Surrogate-model predictions

The complex formed by an arsenic-on-gallium antisite and sodium at an interstitial site in AsGa was studied in ML-estimated HSE06 (remark: shallow levels aren't counted), where its transition level above valence band (+3/+2) equals 0.06 eV. Within ML-predicted HSE06, the complex formed by a substitutional bromine impurity at the nitrogen site and fluorine at an interstitial site in zinc-blende BN is found to have a binding energy (positive if they attract) (between neutral defects) of 4.98 eV. Within estimated HSE06, the complex formed by a substitutional magnesium impurity at the gallium site and a substitutional strontium impurity at the gallium site in GaP is found to have a binding energy (positive if they attract) (Mg_Ga(-1) + Sr_Ga(-1) → Mg_Ga–Sr_Ga(-2)) of -0.33 eV. Within estimated HSE06, the complex formed by a substitutional boron impurity at the gallium site and a substitutional molybdenum impurity at the gallium site in beta-Ga₂O₃ in No. 12 is found to have a binding energy (positive if they attract) (B_Ga(0) + Mo_Ga(+2) → B_Ga–Mo_Ga(+2)) of 0.27 eV. The complex formed by a substitutional silicon impurity at the antimony site and nitrogen at an interstitial site in GaSb was studied in estimated HSE06 (remark: shallow levels aren't counted), where its transition level above valence band (0/-2) equals 0.56 eV. Ta migration by the vacancy mechanism in La2O3 in P-3m1 (hexagonal, on La's site, paired with a vacancy of La, charge -1) was studied in ML-r2SCAN, where its migration barrier equals 2.07 eV. Within ML-HSE06, the complex formed by a substitutional gallium impurity at the phosphorus site and a substitutional nitrogen impurity at the phosphorus site in InP (remark: shallow levels aren't counted) is found to have a transition level above valence band (0/-1) of 0.89 eV. Within ML-HSE06, the complex formed by a substitutional phosphorus impurity at the silicon site and a substitutional tungsten impurity at the silicon site in hafnon (HfO₄Si) (remark: shallow levels aren't counted) is found to have a transition level above valence band (-1/-2) of 6.27 eV. Within ML-predicted HSE06, the complex formed by a substitutional lanthanum impurity at the hafnium site and a substitutional sodium impurity at the hafnium site in m-HfO₂ is found to have a binding energy (positive if they attract) (La_Hf(-1) + Na_Hf(-3) → La_Hf–Na_Hf(-4)) of -0.39 eV. Germanium hopping between interstitial positions in N₄Si₃ in No. 176 (β-phase, 1+ charge state) was studied in ML-estimated r2SCAN, where its migration barrier equals 0.11 eV. Within ML-HSE06, the complex formed by an oxygen monovacancy and potassium at an interstitial site in α-quartz GeO₂ is found to have a binding energy (positive if they attract) (v_O(+2) + K_i(+1) → v_O–K_i(+3)) of -0.76 eV. Within ML-predicted HSE06, zirconium hopping between interstitial positions in Se₂W in No. 194 (bulk 2H, 4+ charge state) is found to have a migration barrier of 1.66 eV. The complex formed by a substitutional chlorine impurity at the carbon site and nitrogen at an interstitial site in 4H-CSi in No. 186 was studied in estimated HSE06 (remark: shallow levels aren't counted), where its transition level above valence band (+1/0) equals 2.46 eV. Within ML-predicted HSE06, the complex formed by a substitutional calcium impurity at the indium site and a substitutional strontium impurity at the indium site in bixbyite In₂O₃ (remark: shallow levels aren't counted) is found to have a transition level above valence band (+1/0) of 0.64 eV. Within estimated HSE06, the complex formed by a substitutional iron impurity at the aluminum site and a substitutional titanium impurity at the aluminum site in α-Al₂O₃ in No. 167 (remark: shallow levels aren't counted) is found to have a transition level above valence band (+1/0) of 3.55 eV. Within ML-predicted HSE06, the complex formed by a substitutional carbon impurity at the oxygen site and manganese at an interstitial site in bixbyite O₃Sc₂ (remark: shallow levels aren't counted) is found to have a transition level above valence band (+2/+1) of 2.62 eV. The complex formed by a substitutional rhenium impurity at the molybdenum site and the molybdenum self-interstitial in 2H-MoS₂ was studied in ML-estimated HSE06, where its binding energy (positive if they attract) (between neutral defects) equals 0.73 eV. As on O's site next to Zn on Zr's site in HfZrO4 in Pc (an ordered alloy) was studied in ML-HSE06, where its binding energy (positive if they attract) (As_O(+3) + Zn_Zr(-2) → As_O–Zn_Zr(+1)) equals 2.79 eV. Within ML-estimated r2SCAN, Fe migration by the interstitial mechanism in C in Fd-3m (diamond-cubic, charge 0) is found to have a migration barrier of 1.27 eV. The complex formed by a substitutional carbon impurity at the oxygen site and a substitutional sulfur impurity at the oxygen site in sinoite (N₂OSi₂) was studied in surrogate HSE06, where its binding energy (positive if they attract) (Fermi level at mid-gap) equals 0.31 eV. V_Zn-mediated Zr_Zn diffusion in SZn in No. 216 (zinc-blende, 1- charge state) was studied in ML-predicted r2SCAN, where its migration barrier equals 1.61 eV. The complex formed by a substitutional carbon impurity at the nitrogen site and iron at an interstitial site in GaN was studied in ML-predicted HSE06 (remark: shallow levels aren't counted), where its transition level above valence band (+2/+1) equals 0.66 eV. Within surrogate HSE06, the complex formed by a substitutional aluminum impurity at the zinc site and a substitutional silicon impurity at the zinc site in TeZn is found to have a binding energy (positive if they attract) (between neutral defects) of 0.51 eV. The complex formed by a substitutional rhenium impurity at the cerium site and a substitutional silicon impurity at the cerium site in ceria (CeO₂) in No. 225 was studied in ML-estimated HSE06 (remark: shallow levels aren't counted), where its transition level below conduction band (-1/-2) equals 0.18 eV.